Estimates for ideal, clean interfaces

Pm-3m YZn(100) on Pm-3m PbTiO3(100) | ML-predicted r2SCAN+rVV10 (remark: this method failed a lab check: work of separation) | interfacial work of separation 2.99 J/m²
film of TiRe (111) on praseodymium dihydride (110) | ML-predicted r2SCAN+rVV10 | interfacial work of separation 2.91 J/m²
La(111) on MoO2(010) (tugarinovite structure) | ML-predicted r2SCAN+rVV10 (remark: this method has passed no lab check, and failed one on pairs that react) | interfacial work of separation 3.21 J/m²
film of diyttrium carbide (0001) on titanium ditelluride (0001) | ML-predicted r2SCAN+rVV10 | interfacial work of separation 2.55 J/m²
film of Sr₃Ti₂O₇ (001) on Cu₂HgSiTe₄ (001) | ML-predicted r2SCAN+rVV10 | interfacial work of separation 0.66 J/m²
lanthanum (111) on alumina (100) (β-gallia type) | ML-predicted r2SCAN+rVV10 (remark: this method failed a lab check: a work of adhesion's change between two substrates) | interfacial work of separation 0.66 J/m²
film of niobium carbide (100) on HoRh (100) | ML-predicted r2SCAN+rVV10 | interfacial work of separation 3.19 J/m²
film of silver (110) on tantalum iridium telluride (001) | ML-predicted r2SCAN+rVV10 | interfacial work of separation 0.9 J/m²
film of indium (110) on barium nickelate (101̄0) | ML-predicted r2SCAN+rVV10 (remark: this method failed a lab check: work of separation) | interfacial work of separation 0.85 J/m²
film of zirconium disilicide (010) on dititanium nitride (110) | ML-predicted r2SCAN+rVV10 | interfacial work of separation 4.23 J/m²
film of YGa₂ (0001) on t-ZrO₂ (001) | ML-predicted r2SCAN+rVV10 (remark: this method failed a lab check: work of separation) | interfacial work of separation 2.17 J/m²
film of pentatitanium trisilicide (101̄0) on molybdenum (110) | ML-predicted r2SCAN+rVV10 | interfacial work of separation 4.81 J/m²
film of barium hydride (001) on Ba₂ZnN₂ (101) | ML-predicted r2SCAN+rVV10 | interfacial work of separation 1.19 J/m²
Hf(0001) on S-ended Ti2SC(0001) (211 MAX structure) | ML-predicted r2SCAN+rVV10 (remark: this method has passed no lab check, and failed one on pairs that react) | interfacial work of separation 3.46 J/m²
Fm-3m PaN(111) on Fm-3m Ag(111) | ML-predicted r2SCAN+rVV10 | interfacial work of separation 2.67 J/m²
film of strontium sulfide (100) on Na₂PtO₂ (010) | ML-predicted r2SCAN+rVV10 | interfacial work of separation 0.67 J/m²
film of cesium oxide (0001) on calcium sulfate (100) | ML-predicted r2SCAN+rVV10 | interfacial work of separation 0.4 J/m²
film of cesium (111) on SrZn₂As₂ (0001) | ML-predicted r2SCAN+rVV10 (remark: this method failed a lab check: work of separation) | interfacial work of separation 0.53 J/m²
film of Ba₂NF (0001) on RbDyS₂ (0001) | ML-predicted r2SCAN+rVV10 | interfacial work of separation 0.32 J/m²
film of zinc-blende boron nitride (110) on iron monosilicide (110) | ML-predicted r2SCAN+rVV10 | interfacial work of separation 1.73 J/m²
aluminum (001) on N-terminated tantalum nitride (112̄1) (ε-TaN type) | ML-predicted r2SCAN+rVV10 (remark: this method has passed no lab check, and failed one on pairs that react) | interfacial work of separation 2.47 J/m²
film of NdGa₂ (0001) on rhodium (111) | ML-predicted r2SCAN+rVV10 | interfacial work of separation 4.18 J/m²
film of PdCu₃ (100) on cadmium diphosphide (100) | ML-predicted r2SCAN+rVV10 (remark: this method failed a lab check: work of separation) | interfacial work of separation 2.01 J/m²
C2/m Ni3Sn4(001) on Pnnm CuSe2(001) | ML-predicted r2SCAN+rVV10 | interfacial work of separation 1.37 J/m²